IrNi12Pt3 (P4/mmm, #123), (0 0 1) surface plane | ML-r2SCAN | workfunction 4.7 eV
Ag2Br2F24Na18Sr3 (Fm-3m, #225) | ML-r2SCAN | G-modulus 24 GPa
LaLiOSe (R-3m, #166), Se-site Si (SiSe), under the most favorable growth conditions for the defect | ML-r2SCAN with HSE06 band edges (remark: further charges may be stable) | defect formation energy with EF halfway between the VBM and CBM 2.8 eV
Li2Sb3Ti3 (Pbcm, #57) | ML-r2SCAN | plasma energy 1.3 eV